Machine-learning estimates, not calculations

hexagonal FeSn(101̄0) grown on tetragonal AuI(001) by estimated r2SCAN+rVV10 (remark: this method failed a lab check: work of separation) => work of separation 0.47 J/m²
hexagonal PbI₂(0001) grown on rhombohedral RbErS₂(101̄4) by estimated r2SCAN+rVV10 => work of separation 0.24 J/m²
cubic CoAl(111) grown on hexagonal PtSb(101̄0) by estimated r2SCAN+rVV10 => work of separation 2.71 J/m²
orthorhombic Y₄C₅(110) grown on orthorhombic CuTe(001) by estimated r2SCAN+rVV10 => work of separation 1.06 J/m²
P21/m Nb2Se3(10-1) on I4/mmm Nd2O2Te(103) by estimated r2SCAN+rVV10 (remark: this method failed a lab check: work of separation) => work of separation 0.65 J/m²
B2 ErMg(111) grown on monoclinic SrAl₄O₇(100) by estimated r2SCAN+rVV10 (remark: this method failed a lab check: work of separation) => work of separation 1.77 J/m²
rhombohedral Bi(0001) grown on hexagonal Hf₅Al₃N(0001) by estimated r2SCAN+rVV10 => work of separation 1.83 J/m²
I-4 ZnIn2Se4(001) on Pnnm RuAs2(010) by estimated r2SCAN+rVV10 => work of separation 0.93 J/m²
cubic SrMg(111) grown on hexagonal InGaO₃(0001) by estimated r2SCAN+rVV10 (remark: this method failed a lab check: work of separation) => work of separation 2.57 J/m²
tetragonal Mo₅Si₃(101) grown on orthorhombic AlInN₂(010) [wurtzite (10-10)] by estimated r2SCAN+rVV10 (remark: this method failed a lab check: work of separation) => work of separation 2.97 J/m²
fcc Rh(111) grown on cubic CsBr(110) by estimated r2SCAN+rVV10 (remark: this method failed a lab check: work of separation) => work of separation 0.67 J/m²
tetragonal Th₂N₂Te(103) grown on α-Mg₃Sb₂(0001) by estimated r2SCAN+rVV10 => work of separation 1.12 J/m²
rhombohedral LiPb(112̄0) grown on fcc Cu(111) by estimated r2SCAN+rVV10 => work of separation 1.83 J/m²
loellingite FeAs₂(010) grown on rock-salt MgO(100) by estimated r2SCAN+rVV10 => work of separation 0.47 J/m²
Ag(001) on V-ended V3Si(001) (A15 structure) by estimated r2SCAN+rVV10 (remark: this method has passed no lab check, and failed one on pairs that react) => work of separation 2.5 J/m²
hexagonal MoSe₂(0001) grown on rock-salt LiH(100) by estimated r2SCAN+rVV10 => work of separation 0.36 J/m²
Pm-3m SrMnO3(100) on Fm-3m NaCl(100) by estimated r2SCAN+rVV10 => work of separation 1.06 J/m²
P6/mmm MgB2(0001) on Fm-3m Cs2GeF6(111) by estimated r2SCAN+rVV10 (remark: this method failed a lab check: work of separation) => work of separation 0.27 J/m²
HfC(110) covered by Y(0001) by estimated r2SCAN+rVV10 (remark: this method has passed no lab check, and failed one on pairs that react) => work of separation 4.22 J/m²
hexagonal MoC(101̄0) grown on C15 NdMg₂(110) by estimated r2SCAN+rVV10 => work of separation 3.23 J/m²
Fd-3m ZrMo2(100) on P63/mmc Sr(0001) by estimated r2SCAN+rVV10 => work of separation 2.06 J/m²
P-3m1 HfTe2(0001) on P-6m2 LiPd(10-11) by estimated r2SCAN+rVV10 => work of separation 1.15 J/m²
L21 Co₂FeAl(110) grown on tetragonal Nb₅Se₄(100) by estimated r2SCAN+rVV10 => work of separation 1.38 J/m²
cubic TiW(110) [bcc (110)] grown on tetragonal Ba₂PbO₄(110) by estimated r2SCAN+rVV10 (remark: this method failed a lab check: work of separation) => work of separation 3.72 J/m²